None of the values below was calculated or measured; each is a machine-learned estimate of what the named method would yield. Some random noise has been added.

If you need the binding energy (cost of moving the two defects far apart, all species neutral) for a defect pair in Y2O3 (Ia-3) with a single Au interstitial next to interstitial Mn, ML-HSE06 gives 4.2 eV.
In ML-HSE06, the defect binding energy (pair and separate parts all uncharged, positive means bound) associated with the first-neighbour pair formed by substitutional Ag on the B site and interstitial Cr in zinc-blende BAs is 1.89 eV.
For the nearest-neighbour configuration of substitutional Sn on the Si site and C on the Si sublattice in β-Si3N4, the ML-HSE06 pair stabilization energy (energy saved by combining two neutral defects into a neutral complex) is 1.35 eV.
The table lists the ML-HSE06 pair binding energy (energy of the isolated neutral defects minus that of the neutral pair) for Si on the Te sublattice immediately neighbouring a single Sb atom replacing Te in zinc-blende CdTe as 0.1 eV.
With ML-HSE06, the pair dissociation energy (energy needed to split the neutral pair into isolated neutral defects) for the Pd_i defect adjacent to a single Co atom replacing Si in Si2N2O (Cmc21) is 5.01 eV.
Based on ML-HSE06, the neutral-state binding energy for the Mn-on-Ga substitution with Pd substituting for Ga as its nearest neighbour in zinc-blende GaSb is estimated at about 0.54 eV.
If ML-HSE06 is used for interstitial Zn directly beside a single As atom replacing Zr in Hf0.5Zr0.5O2 in hafnia's polar orthorhombic form, with Hf and Zr in alternate (001) planes (remark: all defects neutral), the resulting defect-pair binding energy is about 2.4 eV.
The ML-HSE06 prediction for the pair binding energy (energy of the isolated neutral defects minus that of the neutral pair) of a pair of adjacent defects in BeO comprising vanadium on the Be sublattice and an extra W atom between lattice sites is 2.11 eV.
According to ML-HSE06, the defect-pair binding energy for the nearest-neighbour pair of N occupying one As site and P on the As sublattice in zinc-blende GaAs (remark: all defects neutral) equals about 0.3 eV.
What does ML-HSE06 give for the neutral-state binding energy of the nearest-neighbour configuration of the Cr_W substitutional defect and the W monovacancy in monolayer WS2? 0.62 eV.
With exchange and correlation described by ML-HSE06, the association energy (energy released on pairing, with all species neutral) for a defect pair in crystalline InGaZnO4, with Ga and Zn ordered in rows with the Al interstitial next to a single Ge atom replacing Zn is -0.7 eV.
With ML-HSE06, the neutral-state binding energy for the 1NN complex of one Ta atom in place of a host Hf atom with As on the Hf sublattice in polar orthorhombic HfO2 is 1.31 eV.
Modelling the H_O substitutional defect adjacent to one N atom in place of a host O atom in BeO (P63mc) with ML-HSE06, one finds that the neutral complex binding energy is 1.1 eV.
